Estimates for ideal, clean interfaces

Task: estimate the ML-r2SCAN+rVV10 result for tetragonal CuAl$_2$(101) on top of monoclinic Ba$_2$TiO$_4$(001) (remark: this method failed a lab check: work of separation).
Answer: work of separation 1 J/m²

Task: estimate the ML-r2SCAN+rVV10 result for hexagonal Ru(10$\bar{1}$1) on top of monoclinic YTaO$_4$(010) (remark: this method failed a lab check: work of separation).
Answer: work of separation 1.27 J/m²